Learned estimates of DFT results.

Crystal; Space group; Case; Functional; Remark; Result
La7Ag3N2; I4/mmm; -; ML-r2SCAN+rVV10; -; Poisson ratio 0.329
BaSr3Bi2O; I4mm; at 300 K; ML-r2SCAN+rVV10; -; median free path (heat carriers) 25.4 nm
LaMgAuP2; P3m1; -; ML-r²SCAN; -; distance to the next valence band 0.005 eV
Y2Hf9Mg3Al3Ru13; Amm2; -; ML-r²SCAN; probably metallic, and in good metals electrons carry most of the heat; minimum lattice thermal conductivity 0.89 W/(m K)